Machine-learning estimates, not calculations

At the ML-predicted r2SCAN+rVV10 level, a Na<sub>2</sub>O(111)/MgGeP<sub>2</sub>(110) stack shows a work of separation of 0.37 J/m².

At the ML-predicted r2SCAN+rVV10 level, Fm-3m Rh(111) on Fd-3m ZrW2(110) shows a work of separation of 5.63 J/m².